ML-r2SCAN+U+rVV10 predicts that I6 Mn2 Pd1 (C2/m, No. 12) has a vibrational free energy (298 K) of -70 meV/atom.
ML-DFT-r2SCAN gives Ba3 Fe2 O5 Se1 (P2_1, No. 4) a vibrational free energy (298 K) of -2 meV/atom.